Rough figures, taken from calculations and perturbed at random

formula & symmetry & system & theory & remark & result \\
\hline
HfO2 & Pca21 & S migration by the interstitial mechanism, polar orthorhombic, charge -2 & approximate r2SCAN & - & migration energy (Em) parallel to [0 0 1] 1.3 eV \\
monoclinic zirconium(IV) oxide & P21/c, No. 14 & germanium substitutional on zirconium paired with a fluorine interstitial & approximate HSE06 & Ge_Zr–F_i can rearrange into a lower defect & E(-/3-) - E_VBM 3.27 eV \\